FeRhO3 [C2/m, monoclinic] | ML-r²SCAN+U | minimum lattice thermal conductivity: 1.42 W/(m K)
Ti4CoGe [Cm, monoclinic] | ML-r²SCAN (remark: probably metallic, and in good metals electrons carry most of the heat) | minimum lattice thermal conductivity: 1.08 W/(m K)